Mo(110)/BaO-terminated BaZrO3(001) stack / ML-r2SCAN+rVV10 (remark: this method failed a lab check) / interfacial work of separation 0.93 J/m2
amorphous 73.7GeO2-11.7In2O3-14.5HfO2 (mol%) / ML-r²SCAN (remark: a learned potential made the glass) / static dielectric constant 10.3
Mg4NiO6H2 in R-3m, V_O (q = 0), O-rich regime / ML-r2SCAN+U / energy of formation 4.97 eV
Fe5Ga2O10 in P-1 / ML-r2SCAN+U and HSE06 / electronic dielectric constant 5.19
I4/mmm WSi2(001) on Pmn21 Ag3PSe4(010) / ML-r2SCAN+rVV10 (remark: this method failed a lab check) / interfacial work of separation 1.34 J/m2
bcc Na(110) grown on tetragonal WSi2(110) / ML-r2SCAN+rVV10 (remark: this method failed a lab check) / interfacial work of separation 1.22 J/m2
Zn9V2Ti6Ge3B4 in Imm2 / ML-r²SCAN / electron-phonon resistivity at 300 K 68 μΩ·cm
In0.375Ga0.625Sb/In0.75Al0.25As0.25P0.75 on In0.75Al0.25As(001) / ML-HSE06 with spin–orbit coupling (remark: this method failed a lab check) / valence band lineup (In0.375Ga0.625Sb measured from In0.75Al0.25As0.25P0.75) 1.19 eV
SrCu2Rh in Cmcm, neutral Cu vacancy, Cu-rich / ML-r²SCAN / energy of formation 0.69 eV
AuKI3 in I4/mmm, (310) facet / ML-r2SCAN+rVV10 / specific surface energy 0.22 J/m2
CrTiSeO6 in P1 / ML-HSE06 / electronic dielectric constant 4.66
CoReO3 in Pnna / ML-r²SCAN / predicted energy band gap 0.45 eV
Cr6CoO16 in P2/m / ML-r2SCAN+U and HSE06 / static dielectric constant κ 8.9
Ti3Ag on amorphous HfO2 with 4.5 O/nm² between them / ML-r²SCAN (remark: a learned potential made the glass) / W_sep (unrelaxed) 3.62 J/m2
fcc Pt(100) grown on cubic SrMg(110) / ML-r2SCAN+rVV10 (remark: this method failed a lab check) / interfacial work of separation 3.86 J/m2
amorphous SiO2/HfO2 interface modified by an oxide layer of 75 at.% Tl and 25 at.% Ta on a cation basis / ML-r²SCAN (remark: a learned potential made the glass; this method failed a lab check; the HfO2 is largely crystalline) / Vth shift -0.969 V
YTiSi2Mo3P2 in I4/mmm, (112) facet / an ML model of the study of adsorption in HSE06+D4 (starting from r2SCAN's structures) / HSE06-D4 adsorption energy of CO -2.53 eV
NbSn2 in contact with ZnO(0001) / ML-r2SCAN with HSE06 band edges (remark: this method failed a lab check) / Schottky barrier to the conduction band -0.66 eV
Mn4Co2P6S3O22 in C222, Co migration by the vacancy mechanism, charge: 3, path: the easiest / ML-r2SCAN on a learned potential's paths / diffusion energy barrier 1.37 eV
silver containing dissolved zirconium at 650 kelvin / ML-r²SCAN / free energy of grain boundary segregation -0.14 eV
AlPt6Y in P4/mmm, (112) facet / ML-r²SCAN / work function φ 4.72 eV
a-In5Ge8Si87 / ML-r2SCAN+rVV10 (remark: a learned potential made the glass) / gravimetric density 3.86 g cm⁻³
Ni3Ta2 in I4/mmm, (001) facet / ML-r²SCAN / work function φ 4.90 eV
a-Al0.53Si0.47O1.036N0.466 / ML-r2SCAN+rVV10 (remark: a learned potential made the glass) / ΔEf -2.43 eV/atom
Co2LaRaO5 in C2/m / ML-r2SCAN+U / electron effective mass 2.10 m_e
ErNaO2 in C2/c, Cr_Na / ML-r2SCAN with HSE06 band edges (remark: further charges may be stable; 4f levels left out) / trap level Et − Ev (+/0) 4.18 eV
a-P51N12H37 (density 2.289 g/cm³) / ML-r²SCAN (remark: a learned potential made the glass) / static dielectric constant 11.1
V2SiF6 in P21/c / ML-HSE06 / electronic dielectric constant 2.44
Pt2Te3 in contact with diamond(001) / ML-r²SCAN / specific interface energy γi 4.49 J/m2
amorphous S91Mg9 oxynitride with 16% N / an ML model of a learned potential / specific mass 2.97 g cm⁻³
AuZn2SbO6 in P-1, Li_Zn / ML-r2SCAN with HSE06 band edges (remark: further charges may be stable) / trap level Et − Ev (0/−) 0.91 eV
BaY4S5 in I4/m / ML-r²SCAN / plasma energy ħω_p 5.10 eV